Estimates for ideal, clean interfaces

With ML-r²SCAN+rVV10, we obtain for Sr₃SiO(100) deposited on AlF₃(112̄0) a work per unit area to separate the interface into two free surfaces of 0.8 J/m^2.
Calculations on Cu₂SnTe₃(010) deposited on Ag₂F(011̄1) with ML-r²SCAN+rVV10 yield a work per unit area to separate the interface into two free surfaces of 0.8 J/m^2.
Calculations on FeSn(101̄0) deposited on SnSe(100) (Pnma) with ML-r²SCAN+rVV10 (remark: this method failed a lab check: work of separation) yield a work per unit area to separate the interface into two free surfaces of 0.8 J/m^2.
Calculations on ZrGe(001) deposited on TaSe₃(001) with ML-r²SCAN+rVV10 yield a work per unit area to separate the interface into two free surfaces of 1.1 J/m^2.
With ML-r²SCAN+rVV10, we obtain for TbZn(110) deposited on YRh₂(110) a work per unit area to separate the interface into two free surfaces of 3.3 J/m^2.
With ML-r²SCAN+rVV10, we obtain for P63/mmc Ta2AlC(0001) on P6/mmm FeSn(0001) a work per unit area to separate the interface into two free surfaces of 4.8 J/m^2.
With ML-r²SCAN+rVV10, we obtain for Zr₅Te₆(101̄0) deposited on Ir₄Si₅(001) a work per unit area to separate the interface into two free surfaces of 1.9 J/m^2.
With ML-r²SCAN+rVV10, we obtain for Pm-3m YMg(110) on P4mm BaTiO3(100) (remark: this method failed a lab check: work of separation) a work per unit area to separate the interface into two free surfaces of 2.4 J/m^2.
With ML-r²SCAN+rVV10, we obtain for P63/mcm Sc5Si3(10-10) on R-3c FeBO3(10-11) (remark: this method failed a lab check: work of separation) a work per unit area to separate the interface into two free surfaces of 3 J/m^2.
Calculations on F-43m SiC(110) on F-43m CdS(110) with ML-r²SCAN+rVV10 yield a work per unit area to separate the interface into two free surfaces of 1.6 J/m^2.
Calculations on Pb(111) on Y-ended YB2(11−21) (aluminium diboride structure) with ML-r²SCAN+rVV10 (remark: this method has passed no lab check, and failed one on pairs that react) yield a reversible work per unit area to separate the interface into two free surfaces of 1.5 J/m^2.
Calculations on Ama2 Sr2GeSe4(010) on Fm-3m GeTe(110) with ML-r²SCAN+rVV10 yield a work per unit area to separate the interface into two free surfaces of 0.5 J/m^2.
With ML-r²SCAN+rVV10, we obtain for VNi₃(101) deposited on LaScO₃(111) (remark: this method failed a lab check: work of separation) a work per unit area to separate the interface into two free surfaces of 2.4 J/m^2.
With ML-r²SCAN+rVV10, we obtain for LaTe(100) deposited on Nb₃Au(100) a work per unit area to separate the interface into two free surfaces of 1.8 J/m^2.
Calculations on RbSmSe₂(0001) deposited on BeO(101̄0) with ML-r²SCAN+rVV10 yield a work per unit area to separate the interface into two free surfaces of 0.3 J/m^2.
With ML-r²SCAN+rVV10, we obtain for P42/mnm IrO2(101) on F-43m SiC(100) (remark: this method failed a lab check: work of separation) a work per unit area to separate the interface into two free surfaces of 5.4 J/m^2.
Calculations on CaGeN₂(100) deposited on TlBiTe₂(011̄2) with ML-r²SCAN+rVV10 yield a work per unit area to separate the interface into two free surfaces of 1.1 J/m^2.
Calculations on Fm-3m Co2MnSi(211) on Pnma Fe3C(110) with ML-r²SCAN+rVV10 yield a work per unit area to separate the interface into two free surfaces of 4.1 J/m^2.
Calculations on monoclinic MoO₂(010) deposited on LaCu₂(0001) with ML-r²SCAN+rVV10 yield a work per unit area to separate the interface into two free surfaces of 2.6 J/m^2.
Calculations on fcc Co(111) deposited on Ni₃Si(100) with ML-r²SCAN+rVV10 yield a work per unit area to separate the interface into two free surfaces of 4.6 J/m^2.
Calculations on I4/mcm Ta2B(001) on Pm-3m ScPt(110) with ML-r²SCAN+rVV10 yield a work per unit area to separate the interface into two free surfaces of 3.6 J/m^2.
Calculations on Ir(001) on TaN-ended TaN(11−21) (ε-TaN structure) with ML-r²SCAN+rVV10 (remark: this method has passed no lab check, and failed one on pairs that react) yield a reversible work per unit area to separate the interface into two free surfaces of 4.3 J/m^2.
Calculations on CoAl(110) deposited on fcc Co(110) with ML-r²SCAN+rVV10 yield a work per unit area to separate the interface into two free surfaces of 3.9 J/m^2.
Calculations on Cs₂S₃(110) deposited on Bi₂O₂Se(112) with ML-r²SCAN+rVV10 yield a work per unit area to separate the interface into two free surfaces of 0.4 J/m^2.